# Predictions of a model fitted to DFT for materials that may not exist (not calculations)

ML-r²SCAN+rVV10 run on monoclinic RhAu3Sb2 (P21/c) finished: states at Fermi level with spin-orbit coupling = 0.375 per eV per atom
ML-r²SCAN+rVV10 run on tetragonal Pd2Ir2S5 (P42/mmc) finished: states at Fermi level with spin-orbit coupling = 0.298 per eV per atom
ML-r2SCAN meta-GGA run on orthorhombic Y3In2CuIr2Si (Amm2) finished: states at Fermi level with spin-orbit coupling = 0.534 per eV per atom
ML-r²SCAN+rVV10 run on monoclinic Ni6GeSbTe7Se2 (C2/m) finished: states at Fermi level with spin-orbit coupling = 0.488 per eV per atom